Surrogate-model predictions

| Crystal | Symmetry | Case | Method | Migration barrier [eV] |
|---|---|---|---|---|
| Si (elemental silicon) | No. 227 | diffusion of interstitial W, diamond-cubic, q=+2 | surrogate DFT (r2SCAN) | 1.74 |